Estimates, from a fitted model

compound | ML-estimated Debye θ [K]
RbTiON: 353
HfYTa [Im-3m]: 194
Sr₂NdAg₂BAs₄: 237
Ca8Sn30Ga16: 212
BaCdAl: 193
SeTaTiVZr [Im-3m]: 319
YSe3: 218
Lu3Mn3Ga2Ge: 292